Surrogate-model predictions

Q: What does ML-r2SCAN+rVV10 with HSE06 band edges give for 1L PbI2 in contact with Ca2N (remark: this method failed a lab check)?
A: The Schottky barrier to the conduction band is 0.85 eV.

Task: estimate the ML-r2SCAN+rVV10 with HSE06 band edges result for 1L PdS2 in contact with Cu3Au(111) (remark: this method failed a lab check).
Answer: Schottky barrier to the conduction band 0.53 eV

Q: What does ML-r2SCAN+rVV10 with HSE06 band edges give for 1L Sb2Te3 in contact with Os(10-10) (remark: this method failed a lab check)?
A: The Schottky barrier to the conduction band is -0.06 eV.

Q: What does ML-r2SCAN+rVV10 with HSE06 band edges give for monolayer Sb2Te3 on Bi(01-12) (remark: this method failed a lab check)?
A: The Schottky barrier to the conduction band is -0.15 eV.

Task: estimate the ML-r2SCAN+rVV10 with HSE06 band edges result for 1L PtTe2 in contact with NbC(100) (remark: this method failed a lab check).
Answer: Schottky barrier to the conduction band 0.50 eV

Q: What does ML-r2SCAN+rVV10 with HSE06 band edges give for 1L GaSe in contact with Ru(11-20) (remark: this method failed a lab check)?
A: The Schottky barrier to the conduction band is 1.04 eV.

Q: What does ML-r2SCAN+rVV10 with HSE06 band edges give for 1L PdS2 in contact with Cu(111) (remark: this method failed a lab check)?
A: The Schottky barrier to the conduction band is 0.58 eV.

Task: estimate the ML-r2SCAN+rVV10 with HSE06 band edges result for 1L PtSe2 in contact with HfTe2 (remark: this method failed a lab check).
Answer: Schottky barrier to the conduction band 0.80 eV

Q: What does ML-r2SCAN+rVV10 with HSE06 band edges give for 1L PtS2 in contact with Zn(10-10) (remark: this method failed a lab check)?
A: The Schottky barrier to the conduction band is 0.78 eV.

Q: What does ML-r2SCAN+rVV10 with HSE06 band edges give for 1L arsenene in contact with ZrTe2 (remark: this method failed a lab check)?
A: The Schottky barrier to the conduction band is 1.35 eV.

Task: estimate the ML-r2SCAN+rVV10 with HSE06 band edges result for monolayer GaTe on Ti2CCl2 (remark: this method failed a lab check).
Answer: Schottky barrier to the conduction band 1.13 eV

Q: What does ML-r2SCAN+rVV10 with HSE06 band edges give for monolayer PtS2 on Re(0001) (remark: this method failed a lab check)?
A: The Schottky barrier to the conduction band is 1.20 eV.

Task: estimate the ML-r2SCAN+rVV10 with HSE06 band edges result for 1L WS2 in contact with IrO2(110) (remark: this method failed a lab check).
Answer: Schottky barrier to the conduction band 1.56 eV

Task: estimate the ML-r2SCAN+rVV10 with HSE06 band edges result for 1L WSi2N4 in contact with VTe2 (remark: this method failed a lab check).
Answer: Schottky barrier to the conduction band 1.78 eV

Q: What does ML-r2SCAN+rVV10 with HSE06 band edges give for monolayer InSe on Sb(01-12) (remark: this method failed a lab check)?
A: The Schottky barrier to the conduction band is 0.28 eV.

Q: What does ML-r2SCAN+rVV10 with HSE06 band edges give for 1L MoTe2 in contact with Pt(111) (remark: this method failed a lab check)?
A: The Schottky barrier to the conduction band is 0.85 eV.

Task: estimate the ML-r2SCAN+rVV10 with HSE06 band edges result for 1L WSe2 in contact with IrTe2 (remark: this method failed a lab check).
Answer: Schottky barrier to the conduction band 1.24 eV

Task: estimate the ML-r2SCAN+rVV10 with HSE06 band edges result for 1L WS2 in contact with Ni(100) (remark: this method failed a lab check).
Answer: Schottky barrier to the conduction band 0.86 eV

Task: estimate the ML-r2SCAN+rVV10 with HSE06 band edges result for monolayer ZrNCl on ZrSiS (remark: this method failed a lab check).
Answer: Schottky barrier to the conduction band 0.34 eV

Task: estimate the ML-r2SCAN+rVV10 with HSE06 band edges result for 1L phosphorene in contact with NiAl(110) (remark: this method failed a lab check).
Answer: Schottky barrier to the conduction band 0.46 eV

Q: What does ML-r2SCAN+rVV10 with HSE06 band edges give for monolayer BiOCl on Cr(110) (remark: this method failed a lab check)?
A: The Schottky barrier to the conduction band is -0.29 eV.

Q: What does ML-r2SCAN+rVV10 with HSE06 band edges give for monolayer ZrSe3 on Ru(10-10) (remark: this method failed a lab check)?
A: The Schottky barrier to the conduction band is 0.16 eV.

Q: What does ML-r2SCAN+rVV10 with HSE06 band edges give for 1L GaS in contact with VS2 (remark: this method failed a lab check)?
A: The Schottky barrier to the conduction band is 1.96 eV.

Q: What does ML-r2SCAN+rVV10 with HSE06 band edges give for 1L MoSi2N4 in contact with Ni(111) (remark: this method failed a lab check)?
A: The Schottky barrier to the conduction band is 0.23 eV.